ML estimates for materials that may not exist.

[ML-r2SCAN+rVV10] InGaP2(112) [zincblende (110)] on trigonal SiO2(01-11) (remark: this method failed a lab check): work per unit area to separate the interface into two free surfaces = 1.0 J/m2
[an ML model of a learned potential] amorphous 40SrO–33TiO2–27SiO2 (mol%): density = 3.9 g/cm3
[ML-DFT-r2SCAN] SrMg5Ga2 [#71] (remark: without LO-TO splitting): highest optical phonon frequency at Γ = 295 cm⁻¹
[ML-r2SCAN+rVV10] Nb2CoP [#11]: shear modulus of elasticity = 126 GPa